# Values estimated by a neural network for known or invented materials

| Crystal | Space group | System | Theory | Remark | Result |
|---|---|---|---|---|---|
| Sr3Ti2O7 | I4/mmm | - | ML-r²SCANh | - | ε_inf 4.68 |
| ordered Zr0.5Ti0.5S2 | P-3m1 | neutral Zr vacancy defect, Zr-rich chemical potentials | ML-r²SCAN+rVV10 | - | formation energy E_f 7.65 eV |
| Ba3Lu2SiO8 | C2 | - | ML-r2SCAN | - | estimated bandgap energy 4.18 eV |
| ZrIr8 | I4/mmm | - | ML-r2SCAN | - | enthalpy of formation -0.31 eV per atom |
| (30-1)-oriented Ni7RhPt2 surface | P-1 | - | ML-r2SCAN | - | electron work function 4.97 eV |
| 1L MoSi2N4 on a TiC(100) electrode | - | - | ML-r²SCAN+rVV10 with HSE06 band edges | this method failed a lab check | n-SBH 0.77 eV |
| a-Zn0.62Pb0.21Sn0.09Al0.08O1.13 | - | - | ML-r²SCAN+rVV10 | a learned potential made the glass | modulus of elasticity 67 GPa |
| MgZnGa | C2/m | (31-1) surface | ML-r2SCAN | - | surface energy σ 0.73 J m⁻² |
| Ba2NaSc8AlSn2Te8 | R3 | - | ML-r2SCAN | - | estimated bandgap energy 0.00 eV |
| (10-10)-oriented Os2Pd3 surface | R-3m | - | ML-r2SCAN | - | *CO adsorption energy ΔE from r2SCAN -2.11 eV |
| Sr2PdZn3Ge4 | P-4m2 | - | ML-r2SCAN | - | enthalpy of formation -0.46 eV per atom |
| Li5TaO5 | C2/m | W-for-Ta substitution | ML-DD-RSH-CAM | further charges may be stable | (0/-) thermodynamic transition level above the valence band edge 5.41 eV |
| (01-11)-oriented V2Mo3O14 surface | P3 | - | ML-r²SCAN+U | - | VBM depth below vacuum 8.46 eV |
| a-As19B32Sb5Te44 | - | - | ML-r²SCAN+rVV10 | a learned potential made the glass | formation energy 0.06 eV per atom |
| beta-ZrNBr | - | Al-for-Zr substitution, at the chemical potential limit most favorable to the defect | ML-r²SCAN+rVV10 with HSE06 band edges | further charges may be stable | formation energy (EF = Eg/2) 2.04 eV |
| ZnNbF6 | R32 | - | ML-r2SCAN | - | enthalpy of formation -3.02 eV per atom |
| Mo3Si contact to CdTe(110) | - | - | ML-r2SCAN | - | interfacial energy per unit area (γ_int) 1.75 J m⁻² |
| Y2Gd2Cu2TiO10 | P21/c | - | ML-r²SCAN+U | - | G 73 GPa |
| AgBe2InTe4 | Cm | - | ML-HSE06 | - | ε_inf 7.87 |
| MgS0.5625Se0.4375/ZnS0.4375Se0.5625 on MgS(001) | - | - | ML-HSE06 + spin-orbit coupling | this method failed a lab check | valence band discontinuity ΔEv (positive if higher in MgS0.5625Se0.4375) -0.94 eV |
| (10-10)-oriented Mg3Rh2AgIn3 surface | P-62m | - | ML-PBEsol | - | electron work function 3.96 eV |
| junction between BiAl0.5Sc0.5O3 and CaSn0.5Ge0.5O3 (substrate: SrTiO3(001)) | - | - | an ML model of a dielectric-dependent hybrid + spin-orbit coupling | this method failed a lab check | conduction band discontinuity ΔEc (positive if higher in CaSn0.5Ge0.5O3) -0.03 eV |
| Mg5SiS2O9 | P-3 | - | ML-r2SCAN | - | compression modulus 112 GPa |
| Rb3PbI6 | Amm2 | - | ML-r²SCAN+rVV10 | - | hole effective mass 2.51 m_0 |